Crystal & Symmetry & Case & Method & E_vac − E_F [eV] \\
\hline
Zr2Mo2C3 & C2/m & (101) surface & ML-r2SCAN+rVV10 & 3.80 \\
GeBi3Pt15Pb2 & Pmm2 & (011) surface & ML-r2SCAN meta-GGA & 4.55 \\